Estimates, from a fitted model

For each compound: ML-estimated E_g^dir [electronvolts]; ML-estimated static dielectric constant; ML-estimated melting point [K]
AgYSe2 (R-3m) 2.15 16 1436
Cs₂AgBiBr₀.₆I₅.₄ 1.97 13 798
Si3W3N8 2.17 12 2126
CsCa₀.₉₈Tm₀.₀₂Cl₀.₅₂Br₂.₄₈ 6.58 7.8 1080
SrPtTeO₆ 3.63 9 1628
Ge₀.₃₇Sn₀.₆₃S 1.37 26 944
Ho2SiS5 2.79 14 1628
PdScSbO₆ 2.69 14 1664